{"formula": "ErIrSi2", "sg": "Immm, orthorhombic", "xc": "ML-r²SCAN", "reflectance at 450 nm [%]": 41.8}
{"formula": "Ga4Pd3PtSr2", "sg": "P-4m2, tetragonal", "xc": "ML-r²SCAN", "reflectance at 450 nm [%]": 56.4}
{"formula": "Fe3Ag2", "sg": "I4/mmm", "xc": "ML-r²SCAN", "reflectance at 450 nm [%]": 53.7}
{"formula": "Mg3Cu8In", "sg": "R3m", "xc": "ML-r²SCAN", "reflectance at 450 nm [%]": 64.7}